Surrogate-model predictions

With ML-r2SCAN+rVV10, we obtain for Pt (111)/IrSi (011) (remark: this method has passed no lab check, and failed one on pairs that react) a work of separation of 3.56 J/m².
With ML-r2SCAN+rVV10, we obtain for orthorhombic GeF$_2$ (100)/monoclinic TaON (100) a work of separation of 0.84 J/m².
Calculations on tetragonal Nb$_5$Se$_4$ (110)/cubic TiC (100) with ML-r2SCAN+rVV10 yield a work of separation of 1.2 J/m².
Calculations on fcc Au (100)/ZrSi2-type HfGe$_2$ (010) with ML-r2SCAN+rVV10 yield a work of separation of 2.71 J/m².
With ML-r2SCAN+rVV10, we obtain for bcc Nb (111)/L12 VIr$_3$ (111) a work of separation of 4.66 J/m².
Calculations on TiSi$_2$ (001) (Fddd)/hexagonal La (0001) with ML-r2SCAN+rVV10 yield a work of separation of 2.68 J/m².
With ML-r2SCAN+rVV10, we obtain for CrB-type NiB (010)/WC-type ZrTe (10$\bar{1}$0) a work of separation of 0.84 J/m².
Calculations on hcp Tl (0001)/tetragonal SrS$_2$ (001) with ML-r2SCAN+rVV10 (remark: this method failed a lab check: work of separation) yield a work of separation of 0.41 J/m².
Calculations on tetragonal TiSb$_2$ (101)/trigonal SiTe$_2$ (0001) with ML-r2SCAN+rVV10 yield a work of separation of 0.85 J/m².
With ML-r2SCAN+rVV10, we obtain for cubic Ca$_3$SnO (110)/monoclinic MgWO$_4$ (010) a work of separation of 0.81 J/m².
Calculations on fcc Rh (100)/rhombohedral NaTlO$_2$ (10$\bar{1}$4) with ML-r2SCAN+rVV10 (remark: this method failed a lab check: work of separation) yield a work of separation of 1.92 J/m².
Calculations on trigonal Ni$_2$In$_3$ (01$\bar{1}$1)/tetragonal Ni$_3$P (110) with ML-r2SCAN+rVV10 yield a work of separation of 2.66 J/m².
Calculations on NiAl (110)/BaSO$_4$ (100) with ML-r2SCAN+rVV10 (remark: this method failed a lab check: a work of adhesion's change between two substrates) yield a work of separation of 0.49 J/m².
Calculations on α-V$_2$C (110)/cubic RuAl (110) with ML-r2SCAN+rVV10 yield a work of separation of 4.85 J/m².
Calculations on hexagonal Hf (0001)/trigonal TiS$_2$ (0001) with ML-r2SCAN+rVV10 (remark: this method failed a lab check: work of separation) yield a work of separation of 3.25 J/m².
With ML-r2SCAN+rVV10, we obtain for P63/mmc Co(0001) on P42/mnm CoGa3(100) a work of separation of 3.09 J/m².
Calculations on zinc-blende AlSb (110)/rhombohedral KLaO$_2$ (10$\bar{1}$4) with ML-r2SCAN+rVV10 yield a work of separation of 0.77 J/m².
Calculations on orthorhombic NiSi (011)/cubic Ir (111) with ML-r2SCAN+rVV10 yield a work of separation of 4.31 J/m².
With ML-r2SCAN+rVV10, we obtain for cubic CdS (100)/cubic Ge (110) a work of separation of 1.49 J/m².
With ML-r2SCAN+rVV10, we obtain for Sn (100)/ScN (001) (remark: this method failed its lab check) a work of separation of 0.76 J/m².
Calculations on hexagonal CaAgP (10$\bar{1}$0)/rhombohedral KDyS$_2$ (0001) with ML-r2SCAN+rVV10 yield a work of separation of 1.14 J/m².
With ML-r2SCAN+rVV10, we obtain for cubic YPt$_3$ (100)/cubic PbS (100) (remark: this method failed a lab check: work of separation) a work of separation of 2.1 J/m².
Calculations on cubic MgAg (100)/α-Pt$_2$Si (100) with ML-r2SCAN+rVV10 yield a work of separation of 2.79 J/m².
Calculations on rhombohedral KHoS$_2$ (0001)/PbFCl-type LaSF (001) with ML-r2SCAN+rVV10 yield a work of separation of 0.22 J/m².
Calculations on tetragonal YPO$_4$ (110)/4H SiC (10$\bar{1}$0) with ML-r2SCAN+rVV10 yield a work of separation of 1.21 J/m².
With ML-r2SCAN+rVV10, we obtain for AgMg (110)/Mg-terminated KMgF$_3$ (001) (remark: this method failed a lab check: a work of adhesion's change between two substrates) a work of separation of 0.59 J/m².
With ML-r2SCAN+rVV10, we obtain for Cd (0001)/Sc-terminated ScB$_2$ (11$\bar{2}$1) (remark: this method has passed no lab check, and failed one on pairs that react) a work of separation of 1.55 J/m².
Calculations on P6/mmm AlB2(10-11) on Pnma YAlO3(100) with ML-r2SCAN+rVV10 (remark: this method failed a lab check: work of separation) yield a work of separation of 1.37 J/m².
Calculations on Os(0001) on OsB2(110) (ruthenium diboride structure) with ML-r2SCAN+rVV10 (remark: this method has passed no lab check, and failed one on pairs that react) yield a work of separation of 4.63 J/m².
With ML-r2SCAN+rVV10, we obtain for cubic SrTl (110)/tetragonal BaTe$_2$ (112) (remark: this method failed a lab check: work of separation) a work of separation of 1.37 J/m².
Calculations on TiSi$_2$ (001) (Fddd)/rhombohedral CrBr$_3$ (0001) with ML-r2SCAN+rVV10 (remark: this method failed a lab check: work of separation) yield a work of separation of 0.44 J/m².
With ML-r2SCAN+rVV10, we obtain for F-43m BeTe(110) on Fd-3m Lu2Sn2O7(110) a work of separation of 0.8 J/m².